Approximate values from a learned model (not calculations).

BaAuSb (space group P-6m2), Au–Sb exchange defect, charge: 0 by ML-r²SCAN → total energy change on exchanging the positions of two nearby atoms 1.35 eV
Cs4GeO4 (space group P-1), Ge–Cs exchange defect, charge: 0 by ML-r²SCAN → total energy change on exchanging the positions of two nearby atoms 3.96 eV